Estimated by a model fitted to DFT

HfO2 in P21/c, Ni migration by the interstitial mechanism, monoclinic, charge +3 by estimated HSE06 → migration barrier 3.61 eV